Q: What does ML-r2SCAN meta-GGA give for a-HfSiO4 with a Ta3Zr overlayer (remark: a learned potential made the glass)?
A: The unrelaxed W_ad is 2.4 J m⁻².

Q: What does ML-r2SCAN meta-GGA give for PtZr on amorphous Al2O3 (remark: a learned potential made the glass)?
A: The unrelaxed W_ad is 2.8 J m⁻².

Q: What does ML-r2SCAN meta-GGA give for a-HfO2 with a Nb3Ag overlayer (remark: a learned potential made the glass)?
A: The unrelaxed W_ad is 1.6 J m⁻².

Q: What does ML-r2SCAN meta-GGA give for a-HfO2 with an Ir3Ru overlayer (remark: a learned potential made the glass)?
A: The unrelaxed W_ad is 2.0 J m⁻².

Task: estimate the ML-r2SCAN meta-GGA result for crystalline NbAlC2 on amorphous HfO2 (remark: a learned potential made the glass).
Answer: unrelaxed W_ad 2.7 J m⁻²

Task: estimate the ML-r2SCAN meta-GGA result for In3Ti on amorphous HfO2 with 4.5 O/nm² between them (remark: a learned potential made the glass).
Answer: unrelaxed W_ad 2.7 J m⁻²

Q: What does ML-r2SCAN meta-GGA give for Mo3Pt on amorphous HfO2 (remark: a learned potential made the glass)?
A: The unrelaxed W_ad is 2.7 J m⁻².

Q: What does ML-r2SCAN meta-GGA give for Ru3V on amorphous HfSiO4 (remark: a learned potential made the glass)?
A: The unrelaxed W_ad is 1.4 J m⁻².